Estimates from a network trained on simulations for materials that may not exist (not calculations).

ML-r2SCAN run on orthorhombic Fe2MnAsN(100) slab (Cmcm) finished: γ_surf = 1.23 J m⁻²
ML-r2SCAN+rVV10 with HSE06 band edges run on NbS2–phosphorene monolayer interface (remark: this method failed a lab check) finished: electron barrier height = 1.34 eV
ML-HSE06 run on monoclinic magnesium nickel scandium oxide Mg10Ni5Sc4O21 (C2/m) finished: predicted energy gap = 5.00 eV
ML-r2SCAN run on orthorhombic cesium magnesium fluoride Cs2MgF4(001) slab (Pnma), from the bulk band edges finished: ionization energy = 7.16 eV